Approximate values from a learned model (not calculations)

InLa(BO₃)₂ (#12) by ML-r²SCAN, quasi-harmonic to first order => direction-averaged linear expansion coefficient αL(300 K) computed with the r2SCAN functional 5.1 10⁻⁶/K
non-crystalline Zr₆₄W₃₁Ni₅ by ML-DFT (r2SCAN) (remark: a learned potential made the glass) => density 9.70 g/cc